formula  symmetry  functional  formation energy [eV/atom]
MgIn2SiSb4  I-42m  ML-r²SCAN  -0.17
HfGa26As27  F-43m  ML-r²SCAN  -0.43
BaAg3Si  P4/nmm  ML-r²SCAN  -0.22
TaClF8  Pcca  ML-r²SCAN+rVV10  -2.47
C7H6ClN5  P21/c  ML-r²SCAN+rVV10  0.01
MgBe7Te8  F-43m  ML-r²SCAN+rVV10  -0.49
NbMo6S16  P-6m2  ML-r²SCAN+rVV10  -0.92
MoNi2P3  P-6m2  ML-r²SCAN+rVV10  -0.51
Sc6SnTe5  C2/m  ML-r²SCAN+rVV10  -1.25
In6Ni  Cmcm  ML-r²SCAN  -0.03
LiIn2GeAs  C2/m  ML-r²SCAN+rVV10  -0.30
Te2Sb2Se5  P-3m1  ML-r²SCAN  -0.11